Crystal	Symmetry	Theory	Static relative permittivity
orthorhombic CdLi2Se4Ti	Pmn21	ML-HSEsol	8